Source of all values: a machine-learned model estimating the named method's output, not calculations or measurements. Some random noise has been added.

In the case of the tungsten(110)/zirconia(110) (polar orthorhombic hafnia structure) stack with F at 12.8 atoms per nm² between the layers (remark: not checked against measurements), the work of separation from ML-predicted DFT (r2SCAN) is 0.9 J m-2.
With ML-predicted DFT (r2SCAN), the film-substrate work of separation (including relaxation, with the impurity remaining on the surface where it is more stable) for thallium(0001) on titanium carbide (001) (rock salt type) with Cl at 1.36 monolayer coverage between them (remark: not checked against measurements) is 0.2 J m-2.
The ML-predicted DFT (r2SCAN) work of separation for the copper(111)-on-molybdenum trioxide (100) (molybdite type) interface carrying 7.0 atoms/nm² of O (remark: not checked against measurements) is about 0.20 J m-2.
For a system consisting of a film of palladium(111) on zirconia(110) (polar orthorhombic hafnia structure) with 9.4e14 Mg atoms per square centimetre at the interface (remark: this method failed a lab check: a work of adhesion's change between two substrates), the ML-predicted r²SCAN+rVV10 relaxed interfacial work of separation is 1.84 J m-2.
Applied to copper(001) bonded to ZrO2-terminated barium zirconate (001) (cubic perovskite type) with Ti at a coverage of 1/2 ML in between (remark: not checked against measurements), ML-predicted DFT (r2SCAN) gives the work of separation as 2.1 J m-2.
